The following values are all machine-learning estimates of the named functional's results, rather than calculations or measurements. Some random noise has been added.

Checked the ML-r2SCAN segregation energy (negative when the best interface site is more stable than a site inside the semiconductor) for the beryllium-on-Si substitution at the interface that SiGe3(001) forms with amorphous Hf0.7Ga0.3O1.85 (remark: an idealized interface; a learned potential made the glass) and got about 0.0 eV.
What does ML-r2SCAN give for the interface segregation energy (lowest-energy interface site minus semiconductor bulk site) of substitutional germanium at the TaAl3/Si(100) interface (remark: an idealized interface)? -0.04 eV.
Method: ML-r2SCAN; property: best-site segregation energy (interface minus semiconductor interior); structure: a single carbon atom replacing Si at an interface site in the WSi2/SiGe(110) stack (remark: an idealized interface); value: -1.0 eV.
Using ML-r2SCAN, we find that the bulk-to-interface segregation energy for one titanium atom in an interstitial position at the Si(100) face beneath a layer of K (bcc) (remark: an idealized interface) is -0.2 eV.
The ML-r2SCAN data give the interface segregation energy (lowest-energy interface site minus semiconductor bulk site) for aluminum on the Si sublattice at the buried interface of Zr5Ge3 (Mn5Si3 type)-covered Si(110) (remark: an idealized interface) as about -1.1 eV.
Next is a single phosphorus atom replacing Si at the interface between MgGa2 (relaxed from COD 1523559) and Si(111) (remark: an idealized interface), where ML-r2SCAN puts the dopant segregation energy at -1.2 eV.
According to ML-r2SCAN, the interface segregation energy (lowest-energy interface site minus semiconductor bulk site) for interstitial carbon at an interface site in the Ta (bcc)/Si(110) stack (remark: an idealized interface) equals about -2.6 eV.
The value we adopt for the ML-r2SCAN segregation energy of one ruthenium atom in an interstitial position at the Hf3Si2 (U3Si2 type)/Si(111) interface (remark: an idealized interface) is -2.8 eV.
For reference, the ML-r2SCAN solute segregation energy (energy with the dopant at its preferred interface site less that with it in the semiconductor) for zinc at an interstitial site at the buried interface of Ti5Si3-covered SiGe(100) (remark: an idealized interface) is about -1.89 eV.
We report the ML-r2SCAN segregation energy (best interface site versus semiconductor bulk, negative values favour pile-up) for the N_Si substitutional defect at the interface of TiC on Si(111) (remark: an idealized interface) as -3.7 eV.
Applied to Hf2Au on Si(110) with an extra nickel atom between lattice sites at the interface (remark: an idealized interface), ML-r2SCAN gives the dopant segregation energy (positive if the dopant prefers the semiconductor interior to every interface site) as about -2.1 eV.
The bulk-to-interface transfer energy (dopant energy at the best interface site minus that in the semiconductor) obtained with ML-r2SCAN for the S_Si substitutional defect where RhSi meets Si(110) (remark: an idealized interface) is about -1.84 eV.
The short answer is that the ML-r2SCAN segregation energy (minimum dopant energy over interface sites minus its energy within the semiconductor) for sulfur substituting for Si at the junction of CuZn and Si(111) (remark: an idealized interface) is -1.7 eV.
With exchange and correlation described by ML-r2SCAN, the segregation energy per dopant atom for the Hf_i defect sitting between the Ru2Si (Co2Si type) film and the SiGe(110) surface (remark: an idealized interface) is about -2.75 eV.
For an extra tantalum atom between lattice sites at the SiGe(100) face beneath a layer of LaRh2 (remark: an idealized interface), the ML-r2SCAN segregation energy (final minus initial energy as the dopant leaves the semiconductor interior for the best interface site) is -1.9 eV.
Question: For a substitutional phosphorus atom at the Si(110) face beneath a layer of IrO2 (remark: an idealized interface), what is the energy of segregation (dopant at the optimal interface site minus dopant in the semiconductor) in ML-r2SCAN? Answer: about -1.00 eV.
Our ML-r2SCAN estimate of the best-site segregation energy (interface minus semiconductor interior) for one palladium atom in an interstitial position sitting between the Hf5Si3 film and the Si(111) surface (remark: an idealized interface) is -1.5 eV.
